Formula; Space group; Method; (ρλ)_max (worst transport axis) [×10⁻¹⁶ Ω m²]
Cu6Al5; P-1; ML-DFT-r2SCAN; 15.2
MgSn2; I4/mmm; ML-DFT-r2SCAN; 10.9
NiPdCu2; R-3m; ML-DFT-r2SCAN; 12.7
Ca3AgAl3Ge2; P-62m; ML-DFT-r2SCAN; 51
Sc2HfIr2; C2/c; ML-DFT-r2SCAN; 27.4
Mg2HfPt3; P-3m1; ML-DFT-r2SCAN; 11.7
Sr6Hf2Cu5B8Mo; Cmmm; ML-DFT-r2SCAN; 100
La6GeTe5; C2/m; ML-r2SCAN+rVV10; 24.0
VNb2Zn8; C2/m; ML-DFT-r2SCAN; 37.4
Sc3CdIn6B4O20; Cm; ML-DFT-r2SCAN; 257
BaSr5Ga3; P2/m; ML-DFT-r2SCAN; 78
Ga7Ag2; P-3m1; ML-DFT-r2SCAN; 11.5
CaOMg4In2; R-3m; ML-DFT-r2SCAN; 45.7
LaSc2Pd4In; R-3m; ML-DFT-r2SCAN; 24.1
MnNb2Sb4; I4/mmm; ML-DFT-r2SCAN; 37.7
Y5Pd6Sn; Immm; ML-DFT-r2SCAN; 22.4
ZnIn3Ag3Pd; I4/mmm; ML-DFT-r2SCAN; 13.0
SrZn4; Cmcm; ML-DFT-r2SCAN; 16.0
V4Ag2Pd9Pt9; P4/mmm; ML-DFT-r2SCAN; 36.0
SrIrZn2; Cmcm; ML-DFT-r2SCAN; 33.8
Cr9Fe3Ag3As; I-4; ML-DFT-r2SCAN; 91
Sc2CuGa; Pmma; ML-DFT-r2SCAN; 20.6
Hf2Sc7ZnC9; P2_1; ML-DFT-r2SCAN; 47.6
SZrNiCu; Amm2; ML-DFT-r2SCAN; 31.1
CeLiAsO; P4/nmm; ML-DFT-r2SCAN; 294
BiAgSn3; C2; ML-DFT-r2SCAN; 35.6
Tb3Pd3Ga8; Imm2; ML-DFT-r2SCAN; 39.3
RuAlSb; Cmce; ML-r2SCAN+rVV10; 72
Pt2TaGa; I4/mmm; ML-DFT-r2SCAN; 30.0
CaRh2IrB; P4/mmm; ML-DFT-r2SCAN; 11.7
Zn3Ag2Au; P4/mmm; ML-DFT-r2SCAN; 9.8
MnCo3Al2; P-3m1; ML-DFT-r2SCAN; 29.9